Machine-learning estimates, not calculations

When interstitial F in the first coordination shell of a single Se atom replacing O in HfO2 (space group Pca21) is calculated with ML-estimated HSE06, the pair binding energy at total charge +5 is 1.99 eV.
When the S_O-Ti_Hf complex in hafnon, HfSiO4 is calculated with ML-HSE06, the neutral-state association energy is 0.69 eV.